BaNi2Ca3 [P6/mmm] by ML-r2SCAN => shear modulus of elasticity 14 GPa
MoRh electrode on amorphous HfSiO4, with 2 interfacial O atoms per nm² by ML-r2SCAN (remark: a learned potential made the glass; this method failed a lab check) => effective work function of the metal on the dielectric 4.7 eV
TlTe15Ir6PtPb [P4mm] by ML-r2SCAN => compression modulus 60 GPa
ZrW6Mo5 [Immm] by ML-r2SCAN => compression modulus 275 GPa
NaAsF4 [P21/c] by ML-r2SCAN+U and HSE06 => ε∞ 2.1
ordered MnTe0.75Se0.25 (120) [Pmn2_1] by ML-r2SCAN+rVV10 => specific surface energy 0.4 J/m^2
Na6Hf3Ge4MoO20 [P-1] by ML-r2SCAN+rVV10 => shear modulus of elasticity 50 GPa
YMg(111) on Ba3As2O8(0001) by ML-r2SCAN+rVV10 with HSE06 band edges (remark: this method failed a lab check) => n-type Schottky barrier 0.5 eV
CuInO2(11-20) with a Si2CN4(100) overlayer by ML-r2SCAN+rVV10 with HSE06 band edges => VBO (film − the substrate) -1.0 eV
LaCo5 on AlGaN2(10-10) by ML-r2SCAN => specific interface energy γi 1.1 J/m^2
amorphous 20.6Ga2O3–21.3Y2O3–36.9TiO2–21.3ZnO (mol%) by ML-r2SCAN with HSE06's shift (remark: a learned potential made the glass; this method failed a lab check) => estimated Eg (Tauc) 4.4 eV
two-layer CaB2N2H10 slab by ML-r2SCAN+rVV10 (remark: this method failed a lab check) => interlayer separation energy 0.28 J/m^2
ZrMnGa16Fe8 [P63mc] by ML-r2SCAN => shear modulus of elasticity 61 GPa
Ta2O5(100) with an ε-GaSe(0001) overlayer by ML-r2SCAN+rVV10 with HSE06 band edges => VBO (film − the substrate) 3.3 eV
amorphous Zr54Ti39Zn7 oxide by ML-r2SCAN+rVV10 (remark: a learned potential made the glass) => Young's modulus E 131 GPa
Y2Ge2O7 [Pnma] by ML-r2SCAN => static k value 11